These calculated values have been blurred a little, so none is exact

## bulk 2H-tungsten diselenide, Ta interstitial migration, net charge 0, unpaired electrons: 5
approximate DFT-r2SCAN results
remark: If the spin changes on the way, to 1 unpaired electrons, the barrier in r2SCAN could be as low as 1.43 eV; If the spin changes on the way, to 3 unpaired electrons, the barrier in r2SCAN in the smaller cell could be as low as 1.36 eV
2D migration barrier in the (0 0 1) plane: 1.43 eV

## tetragonal ZrSiO4 (zirconium orthosilicate) (#141), (P_Si + Vac_Si) complex
approximate DFT-HSE06 results
remark: the host may rearrange around P_Si–v_Si(+2); P_Si–v_Si(+1) can rearrange into a lower defect; the host may rearrange around P_Si–v_Si(+1); P_Si–v_Si can rearrange into a lower defect; a lower state of P_Si–v_Si(+2) may be missing
(+2/+1) defect level above the top of the valence band: 0.88 eV